Estimated by a model fitted to DFT

compound & space group & case & method & result \\
\hline
ZnSe & F-43m & As migration by the interstitial mechanism, zinc-blende, charge 0 & estimated r2SCAN & migration barrier 0.54 eV \\
CoSi2 & Fm-3m & Hf_Si with a neighbouring V_Si, fluorite-type & ML-predicted r2SCAN & activation energy for migration 2.29 eV \\
Ge & - & Bi_i [+1], diamond-cubic & ML-predicted HSE06 & energy barrier for diffusion (excluding formation) 1.31 eV \\
NiSi & Pnma & Ag migration by the vacancy mechanism, orthorhombic, on Ni's site, paired with a vacancy of Ni & ML-r2SCAN & rate-limiting migration barrier 2.46 eV \\
SiC & - & interstitial Ta atom in charge state +1, 4H & ML-HSE06 & hopping barrier for long-range diffusion 2.38 eV \\
C & Fd-3m & Pd_C-V_C pair with charge -1, diamond-cubic & ML-estimated r2SCAN & kinetic barrier to long-range diffusion 7.1 eV \\
NiSi2 & Fm-3m & Si-site Pd with an adjacent Si vacancy, fluorite-type & ML-predicted r2SCAN & energy barrier for diffusion (excluding formation) 1.78 eV \\
LiTaO3 & - & diffusing Pt interstitials [+4], rhombohedral & ML-estimated r2SCAN & migration barrier 3.33 eV \\
ZnO & P63mc & interstitial Ag atom, q = +2, wurtzite & ML-predicted r2SCAN & migration barrier 0.54 eV \\
BN & - & interstitially diffusing Co carrying total charge 0, hexagonal & ML-predicted HSE06 & migration barrier 0.14 eV \\
CaF2 & Fm-3m & In atom at an interstitial site [+3], fluorite-type & ML-predicted HSE06 & migration barrier 2.28 eV \\
SiGe & F-43m & Bi migration by the interstitial mechanism, ordered zinc-blende, charge +1 & ML-predicted r2SCAN & energy barrier for diffusion (excluding formation) 1.43 eV \\
MoS2 & P63/mmc & Sb on interstitial sites in the +1 charge state, bulk 2H & ML-estimated r2SCAN & migration barrier 0.93 eV \\
ZrSiO4 & I41/amd & Pd_int in the 0 charge state, zircon-type & estimated r2SCAN & migration barrier 0.12 eV \\
YF3 & Pnma & interstitial palladium diffusion, orthorhombic, charge +2 & estimated HSE06 & diffusion barrier 1.84 eV \\
zinc-blende GaAs & - & Si_As + V_As complex in charge state +2 & estimated HSE06 & energy barrier for diffusion (excluding formation) 2.27 eV \\
YOF & - & mobile interstitial Ca [+2], rhombohedral & estimated HSE06 & kinetic barrier to long-range diffusion 1.9 eV \\
HfO2 & P21/c & N_O–V_O pair with charge +1, monoclinic & ML-predicted r2SCAN & energy barrier for diffusion (excluding formation) 2.26 eV \\
BAs & F-43m & interstitial N atom with charge +3, zinc-blende & estimated HSE06 & hopping barrier for long-range diffusion 1.71 eV \\
zinc-blende ZnS & - & interstitially diffusing Pd in the 0 charge state & ML-estimated r2SCAN & migration enthalpy 0.63 eV \\
Cu2O & - & Ge_i with charge +4, cuprite & surrogate r2SCAN & long-range migration barrier 0.93 eV \\
WS2 & P63/mmc & zirconium migration by the interstitial mechanism, bulk 2H, charge 0 & ML-r2SCAN & migration barrier 1.63 eV \\